Estimated by a model fitted to DFT

Pm-3m FeRh(100) on Ibam SiSe2(010); ML-r2SCAN+rVV10 (remark: this method failed a lab check: work of separation); interfacial work of separation: 1.88 J m⁻²